formula & symmetry & method & result \\
\hline
triclinic potassium thallium fluoride K5TlF8 & P1 & ML-r²SCAN & max. phononic bandgap width 16 1/cm \\
LuAm2O6 & P-3m1 & ML-r2SCAN+U & perceptual lightness L* 43.4 \\
orthorhombic Zn-Mn compound ZnMn2 & Cmcm & ML-r²SCAN & magnetization 0.003 T \\
LaYRhPd & F-43m & ML-r²SCAN & ε_2^inter(5 eV) 9.5 \\
trigonal Sc4Ga2Co3CuIr2 & P-31m & ML-r²SCAN & ε_2^inter(1 eV) 35.9 \\
orthorhombic Sc-Mg-Cu compound Sc4MgCu3 & Pmmm & ML-r²SCAN & root-mean-square Fermi velocity 3.96 ×10⁵ m/s \\
tetragonal Mg-V-Rh compound MgV2Rh3 & P4/mmm & ML-r²SCAN & σ_abs/V for a small spherical nanoparticle in water at λ = 400–700 nm 10.8 μm²/μm³ \\
hexagonal barium palladium silicide BaPd3Si5 & P63mc & ML-r²SCAN & ε_2^inter(1.25 eV) 27.3 \\